| crystal | symmetry | case | functional | result |
|---|---|---|---|---|
| AgInSiSe4 | I-4, No. 82 | at 300 kelvin | ML-DFT-r2SCAN | isotope-pure lattice thermal conductivity (LTC) 1.86 W m⁻¹ K⁻¹ |
| Mg3O2S | C2/c, No. 15 | at 300 kelvin | ML-DFT-r2SCAN | isotope-pure lattice thermal conductivity (LTC) 9.5 W m⁻¹ K⁻¹ |
| KTiIO6 | P312, No. 149 | temperature: 300 | ML-DFT-r2SCAN | average LTC at room temperature excluding isotope scattering, from r2SCAN Boltzmann transport calculations 3.7 W m⁻¹ K⁻¹ |
| Ca2ZnMoO6 | R3 | at 300 K | ML-DFT-r2SCAN | isotope-pure lattice thermal conductivity (LTC) 2.57 W m⁻¹ K⁻¹ |
| SrAl2O4 (strontium aluminate) | P6322, No. 182 | - | ML-DFT-r2SCAN | average LTC at room temperature excluding isotope scattering, from r2SCAN Boltzmann transport calculations 2.22 W m⁻¹ K⁻¹ |
| GaRh3O6 | Fmmm, No. 69 | at 300 kelvin | ML-DFT-r2SCAN | isotope-pure lattice thermal conductivity (LTC) 28.4 W m⁻¹ K⁻¹ |
| KTlIn2Te4 | P2 | temperature: 300 | ML-r2SCAN+rVV10 | average LTC at room temperature excluding isotope scattering, from r2SCAN Boltzmann transport calculations 0.41 W m⁻¹ K⁻¹ |
| RbLu(WO4)2 | P2/c, No. 13 | at 300 kelvin | ML-DFT-r2SCAN | isotope-pure lattice thermal conductivity (LTC) 1.95 W m⁻¹ K⁻¹ |
| IrPS | R3, No. 146 | temperature: 300 | ML-DFT-r2SCAN | average LTC at room temperature excluding isotope scattering, from r2SCAN Boltzmann transport calculations 50 W m⁻¹ K⁻¹ |
| Ca3Ce4O9 | R-3 | temperature: 300 | ML-DFT-r2SCAN | average LTC at room temperature excluding isotope scattering, from r2SCAN Boltzmann transport calculations 3.10 W m⁻¹ K⁻¹ |
| CdSe (cadmium selenide) | P3221, No. 154 | - | ML-r2SCAN+rVV10 | average LTC at room temperature excluding isotope scattering, from r2SCAN Boltzmann transport calculations 0.76 W m⁻¹ K⁻¹ |
| Ca4SnP4 | P42/nmc, No. 137 | at 300 kelvin | ML-DFT-r2SCAN | isotope-pure lattice thermal conductivity (LTC) 3.01 W m⁻¹ K⁻¹ |